{"formula": "Mo3Tm2O12", "sg": "P63/mmc", "xc": "ML-DFT (r2SCAN)", "crystallographic density Dx [g/cc]": 4.32}
{"formula": "HfLi2S3", "sg": "R-3", "xc": "ML-hybrid DFT (HSE06)", "crystallographic density Dx [g/cc]": 4.36}